Machine-learning estimates for real and hypothetical materials (not calculations)

MoZr5H6 in C2/m
functional: ML-PBEsol
estimated energy band gap: 0.00 eV

orthorhombic Ba3 Ge1 O1 in Imma, no. 74
functional: ML-r2SCAN+rVV10
estimated energy band gap: 0.11 eV

triclinic C13H13N3O5 in P-1, no. 2
functional: ML-r2SCAN+rVV10
estimated energy band gap: 2.15 eV

TiCrIn2Ga8Ir5 in Immm
functional: ML-r2SCAN
estimated energy band gap: 0.00 eV

Ru2ZrAl in Pnma
functional: ML-r2SCAN
estimated energy band gap: 0.00 eV

triclinic Co1 F5 Zn1 in P-1, no. 2
functional: ML-r2SCAN+U
estimated energy band gap: 2.17 eV

monoclinic Sb1 Sc4 Se1 Te2 in P2/m, no. 10
functional: ML-r2SCAN
estimated energy band gap: 0.00 eV

monoclinic Sn4 Sr3 Te8 in C2/m, no. 12
functional: ML-r2SCAN+rVV10
estimated energy band gap: 0.00 eV

orthorhombic Hf3 Ir32 V21 Zn8 in Pmma, no. 51
functional: ML-r2SCAN
estimated energy band gap: 0.00 eV

hexagonal Ir1 Mg3 in P6_3cm, no. 185
functional: ML-r2SCAN
estimated energy band gap: 0.00 eV

hexagonal In2 Sc3 Y1 in P6_3cm, no. 185
functional: ML-r2SCAN
estimated energy band gap: 0.00 eV

rhombohedral Bi1 Er1 Te3 in R3m, no. 160
functional: ML-r2SCAN+rVV10
remark: 4f levels left out
estimated energy band gap: 1.25 eV

Ba2Hf6O11N2 in Cm
functional: ML-r2SCANh
estimated energy band gap: 4.36 eV

monoclinic K1 O3 Pd1 Sm1 in C2, no. 5
functional: ML-r2SCAN
remark: 4f levels left out
estimated energy band gap: 1.11 eV

orthorhombic Ga5 Sc1 Y10 Zn7 in Imm2, no. 44
functional: ML-r2SCAN
estimated energy band gap: 0.00 eV

rhombohedral Ir2 Ni1 Rh9 in R-3m, no. 166
functional: ML-r2SCAN
estimated energy band gap: 0.00 eV